Rough figures, taken from calculations and perturbed at random.

Estimated activation energy of diffusion for diffusion of the Cr_Ir-v_Ir complex in fcc Ir (approximate r²SCAN): 4.3 eV.
Turning to crystalline Rh on amorphous Al2O3 (remark: a learned potential made the glass), the approximate r²SCAN unrelaxed work of separation amounts to about 0.99 J/m².
Method: approximate r²SCAN (VASP, relaxed); property: shift of the electron barrier; structure: sample 1 of the contact of amorphous Ti0.33Si0.67 on silicon with Si replaced by Ga at plane 4, site 1 (4 Si neighbours); value: 0.5 eV.
Modelling the N_C-N_C complex in 4H-SiC (No. 186) with approximate HSE06, one finds that the binding energy (positive if they attract) (between neutral defects) is -0.10 eV.
Turning to the F_O-O_i complex in ordered Hf0.5Zr0.5O2 (No. 7, an ordered alloy) (remark: F_O–O_i(-1) has rearranged away from the named sites), the approximate r²SCAN metastable transition level above valence band (-1/-2) amounts to about 5.0 eV.
Note that the approximate r²SCAN (VASP, relaxed) shift of the electron barrier for B for Si in plane 4 (site 4, with 4 Si as neighbours) at a contact of amorphous Ti0.50Si0.50 on Si, sample 1 is about 0.55 eV.
Approximate HSE06 binding energy (positive if they attract) (Fermi level at mid-gap) for the Y_Hf-H_i complex in baddeleyite-type HfO2: about 0.32 eV.
For the binding energy (positive if they attract) (between neutral defects) for the C_N-F_i complex in wurtzite GaN (No. 186) (remark: C_N–F_i can rearrange into a lower defect; F_i can rearrange into a lower defect), the approximate HSE06 value is 2.1 eV.
Modelling iron sitting on gallium or indium sites where the In0.25Ga0.75As layer meets the underlying GaAs(001) (1.56×10¹⁴ per cm²) with approximate HSE06, one finds that the shift of the band offsets (In0.25Ga0.75As less GaAs) is about 0.0 eV.
Q: What is the approximate HSE06 binding energy (positive if they attract) (between neutral defects) for the La_Zr-Y_Zr complex in ZrSiO4 (No. 141)? A: about 0.25 eV.
The approximate r²SCAN (VASP, relaxed) result for the shift of the electron barrier of the Se-for-Ge substitution at plane 5, site 3 (1 Ge + 3 Si coordination) in a-Ti0.50(Si,Ge)0.50-on-Si0.5Ge0.5 contact sample 4 is -0.5 eV.
The predicted segregation energy from the bulk for In for Ge in plane 2 (site 3, with 2 Ge and 2 Si as neighbours) at a contact of amorphous Ti0.50(Si,Ge)0.50 on Si0.5Ge0.5, sample 17, using approximate r²SCAN (Ansatz, unrelaxed, spin orbit: False), is -0.3 eV.
Property: metastable transition level below conduction band (-2/-3); system: the In_Hf-Sn_Hf complex in monoclinic HfO2 (No. 14); approximate HSE06 value: about 1.2 eV.
